Estimated by a model fitted to DFT

With estimated r2SCAN+rVV10, we obtain for a Lu (101̄1) (P6₃/mmc)/ScNiSb (110) (F4̄3m) stack (remark: this method failed a lab check: work of separation) a work of separation of 2.47 J/m². Calculations on a CuS₂ (100) (Pa3̄)/NdS₂ (010) (P2₁/c) stack with estimated r2SCAN+rVV10 (remark: this method failed a lab check: work of separation) yield a work of separation of 0.76 J/m². Calculations on I4/mmm Pt2Si(101) on Pbca ZnAs(001) with estimated r2SCAN+rVV10 (remark: this method failed a lab check: work of separation) yield a work of separation of 1.78 J/m². With estimated r2SCAN+rVV10, we obtain for a ZrB₂ (112̄0) (P6/mmm)/GdTaO₄ (001) (P2/c) stack (remark: this method failed a lab check: work of separation) a work of separation of 1.76 J/m². With estimated r2SCAN+rVV10, we obtain for Al3Sc(111) on LaGaO3(120) (orthorhombic perovskite structure) (remark: this method failed a lab check: a work of adhesion's change between two substrates) a work of separation of 1.57 J/m². With estimated r2SCAN+rVV10, we obtain for a Li (111) (Im3̄m)/NiMnSb (111) (F4̄3m) stack a work of separation of 1.95 J/m². With estimated r2SCAN+rVV10, we obtain for V (110) bonded to YPO₄ (100) (zircon type) (remark: this method failed a lab check: a work of adhesion's change between two substrates) a work of separation of 1.28 J/m². With estimated r2SCAN+rVV10, we obtain for Cmcm Pd3S(111) on I4/mmm TiH2(101) a work of separation of 2.56 J/m².